Learned estimates of DFT results for possibly hypothetical materials.

tetragonal ZnSnAs2(110) with a hexagonal BeO(11-20) overlayer by ML-r2SCAN+rVV10 with HSE06 band edges => valence band offset ΔE_v (positive if lower in the substrate) -3.78 eV
trigonal SiO2(10-11) with a zircon-type TaBO4(110) overlayer, coincidence cell 2 by ML-r2SCAN+rVV10 with HSE06 band edges => valence band offset ΔE_v (positive if lower in the substrate) -0.11 eV
tetragonal AcOCl(001) with a wurtzite-stannite Cu2ZnSiS4(010) overlayer by ML-r2SCAN+rVV10 with HSE06 band edges => valence band offset ΔE_v (positive if lower in the substrate) 1.92 eV
Fm-3m K2Se(110) on Pna21 ZnGeN2(010) by ML-r2SCAN+rVV10 with HSE06 band edges => valence band offset ΔE_v (positive if lower in the substrate) 0.33 eV
orthorhombic Al2TiO5(010) with a rhombohedral ZnSnF6(01-12) overlayer by ML-r2SCAN+rVV10 with HSE06 band edges => valence band offset ΔE_v (positive if lower in the substrate) -2.05 eV
cubic Ar(100) with an InSe(0001) (P63/mmc) overlayer by ML-r2SCAN+rVV10 with HSE06 band edges => valence band offset ΔE_v (positive if lower in the substrate) 5.37 eV
rock-salt KF(100) with a rhombohedral La4Ti3O12(10-14) overlayer by ML-r2SCAN+rVV10 with HSE06 band edges => valence band offset ΔE_v (positive if lower in the substrate) 3.09 eV
trigonal CaCd2Sb2(0001) with a rhombohedral GeTe(11-20) overlayer by ML-r2SCAN+rVV10 with HSE06 band edges => valence band offset ΔE_v (positive if lower in the substrate) -0.35 eV